# Output of a DFT surrogate for materials that may not exist (not first-principles results)

| compound | functional | remark | work per unit area to separate the interface into two free surfaces [J m-2] |
|---|---|---|---|
| bcc V(100) on a tetragonal CuAlS₂(101) substrate | ML-r²SCAN+rVV10 | this method failed a lab check | 2.5 |
| α-Ta(100) on an orthorhombic ScAlO₃(100) substrate | ML-r²SCAN+rVV10 | this method failed a lab check | 2.1 |
| tetragonal AgLaOS(102) on a 6H SiC(0001)B substrate | ML-r²SCAN+rVV10 | this method failed a lab check | 2.2 |
| orthorhombic FeAl₆(111) on a cubic Ca₃BiN(100) substrate, fit 3 | ML-r²SCAN+rVV10 | this method failed a lab check | 1.7 |
| L10 NbIr(100) on a hexagonal NbSi₂(101̄0) substrate | ML-r²SCAN+rVV10 | this method failed a lab check | 5.0 |
| Fm-3m La(111) on I-42d AgInTe2(001) | ML-r²SCAN+rVV10 | this method failed a lab check | 2.3 |
| zircon-type ZrSiO₄(100) on a chalcopyrite AgInTe₂(110) substrate | ML-r²SCAN+rVV10 | this method failed a lab check | 0.6 |
| monoclinic Ba₂ZnO₃(001) on a fcc Cu(110) substrate, fit 2 | ML-r²SCAN+rVV10 | this method failed a lab check | 1.4 |
| hexagonal C(0001) on a half-Heusler VFeSb(110) substrate | ML-r²SCAN+rVV10 | this method failed a lab check | 0.5 |
| hexagonal Ti(101̄1) on a cubic Ba₂MgWO₆(110) substrate | ML-r²SCAN+rVV10 | this method failed a lab check | 2.6 |
| tetragonal Ti₅Te₄(110) on a hexagonal YGa₂(101̄1) substrate | ML-r²SCAN+rVV10 | this method failed a lab check | 1.0 |
| hexagonal CuS(0001) on a cubic C(110) substrate | ML-r²SCAN+rVV10 | this method failed a lab check | 1.8 |